Surrogate-model predictions

compound & method & ideal work of separation [J/m2] \\
\hline
NbAu₂ (101̄0)/YMg (111) stack & ML-predicted r²SCAN+rVV10 & 3.89 \\